Estimated by a model fitted to DFT

[ML-estimated r2SCAN] HfO2 (P21/c), interstitially diffusing Co with charge +3, monoclinic: migration barrier = 3.64 eV